AlAs0.5625P0.4375/Al0.0625Ga0.9375As0.875P0.125 on GaAs(110) | ML-HSE06 + SOC (remark: this method failed a lab check) | valence band discontinuity ΔEv (positive if higher in AlAs₀.₅₆₂₅P₀.₄₃₇₅): -0.7 eV